Formula & Method & Remark & Predicted Tauc gap [eV] \\
\hline
melt-quenched amorphous TiO2-SrO-ZrO2 (20 mol% SrO and 17 mol% ZrO2, balance TiO2) & ML-r2SCAN with HSE06's shift & a learned potential made the glass; this method failed a lab check & 4.30 \\
melt-quenched amorphous Hf0.61Si0.39OxNy (N/(N+O) = 0.42) & ML-r2SCAN with HSE06's shift & a learned potential made the glass; this method failed a lab check & 3.83 \\